{"formula": "triclinic Sc3Li8NaSe3S6", "sg": "P-1", "xc": "ML-r2SCAN meta-GGA", "shear modulus μ [GPa]": 35.4}
{"formula": "junction between In0.6875Ga0.3125As0.6875Sb0.3125 and In0.5Al0.1875Ga0.3125As0.5Sb0.5 grown on In0.875Al0.125As(001)", "xc": "ML-HSE06 + SOC", "remark": "this method failed a lab check", "barrier height for holes going from In0.6875Ga0.3125As0.6875Sb0.3125 to In0.5Al0.1875Ga0.3125As0.5Sb0.5 [eV]": 0.01}
{"formula": "tetragonal CuCaLaSi", "sg": "P42/mcm", "xc": "ML-r²SCAN+rVV10", "shear modulus μ [GPa]": 31.5}
{"formula": "trigonal ordered RbNa0.25Li0.75PoCl6", "sg": "P312", "xc": "ML-r²SCAN+rVV10", "CBM effective mass [m₀]": 1.91}
{"formula": "Na5ScF8", "sg": "C2", "xc": "ML-r2SCAN meta-GGA", "shear modulus μ [GPa]": 22.2}
{"formula": "Ca", "sg": "R-3m", "case": "dilute Al solute", "xc": "ML-r²SCAN+rVV10", "solution energy referenced to the solute's elemental chemical potential [eV]": -0.07}
{"formula": "orthorhombic strontium lutetium oxide (SrLu2O4)", "sg": "Pnma", "xc": "ML-r2SCAN meta-GGA", "hole mass [m₀]": 2.81}
{"formula": "rhombohedral ScLaTe2", "sg": "R3m", "xc": "ML-r²SCAN+rVV10", "predicted VBM–CBM gap [eV]": 0.00}
{"formula": "SrGaNbO5", "sg": "C2/c", "xc": "ML-r2SCAN meta-GGA", "ε(0)": 33.5}
{"formula": "a-Ag45Se35Te20", "xc": "ML-r2SCAN meta-GGA", "remark": "a learned potential made the glass", "DC dielectric constant": 23.9}
{"formula": "Sn(100) in contact with KBr(001) (rock salt type)", "xc": "ML-r²SCAN+rVV10", "remark": "this method failed a lab check", "reversible work per unit area to separate the interface into two free surfaces [J m⁻²]": 0.26}
{"formula": "Mn", "sg": "P4132", "case": "dilute Al solute", "xc": "ML-r2SCAN meta-GGA", "solution energy referenced to the solute's elemental chemical potential [eV]": -0.66}
{"formula": "amorphous Sb9Ga12Se57Te22", "xc": "ML-HSE06 hybrid DFT", "remark": "a learned potential made the glass", "predicted gap without tail states [eV]": 1.46}
{"formula": "Cs2CoO3", "sg": "Cmce", "case": "Cs and Co on each other's sites, charge: 0", "xc": "ML-r2SCAN meta-GGA", "E_f (close antisite pair) [eV]": 3.74}
{"formula": "BaNiO3(10-10) (P63/mmc) on a CdS(0001)B (P63mc) substrate, fit 3", "xc": "ML-r²SCAN+rVV10 with HSE06 band edges", "barrier height for holes going from BaNiO3 to CdS [eV]": -1.03}
{"formula": "monoclinic strontium metasilicate (SrSiO3)", "sg": "C2/c", "case": "(10-1) slab", "xc": "ML-r2SCAN meta-GGA", "valence band maximum below the vacuum level [eV]": 6.58}
{"formula": "monoclinic ScSbO3", "sg": "C2/c", "xc": "ML-r2SCAN meta-GGA", "hole mass [m₀]": 3.2}
{"formula": "monoclinic Mn14H10Cl4V2N8", "sg": "P21/c", "xc": "ML-HSE06 hybrid DFT", "predicted VBM–CBM gap [eV]": 2.02}
{"formula": "Hf3Sc4Ti11N12", "sg": "R3m", "xc": "ML-r2SCAN meta-GGA", "shear modulus μ [GPa]": 132}
{"formula": "Ba0.5Ca0.5Zr0.75Ge0.25O3/SrZr0.25Ti0.75O3 on Ba0.5Ca0.5Hf0.5Ti0.5O3(001)", "xc": "an ML model of a dielectric-dependent hybrid + SOC", "remark": "this method failed a lab check", "barrier height for holes going from Ba0.5Ca0.5Zr0.75Ge0.25O3 to SrZr0.25Ti0.75O3 [eV]": -0.46}
{"formula": "Cs2PbBr6", "sg": "Fm-3m", "case": "(111) surface", "xc": "ML-r²SCAN+rVV10", "valence band maximum below the vacuum level [eV]": 6.69}
{"formula": "ZrTl in contact with a-Al2O3, interfacial oxygen 2 nm⁻²", "xc": "ML-r2SCAN meta-GGA", "remark": "a learned potential made the glass; this method failed a lab check", "metal gate effective work function [eV]": 3.99}
{"formula": "crystalline Co3Mo on amorphous Al2O3 with 7 O/nm² between them", "xc": "ML-r2SCAN meta-GGA", "remark": "a learned potential made the glass; this method failed a lab check", "metal gate effective work function [eV]": 5.59}
{"formula": "tetragonal Co2BaSiSb", "sg": "I4mm", "xc": "ML-r2SCAN meta-GGA", "bulk modulus B0 [GPa]": 58}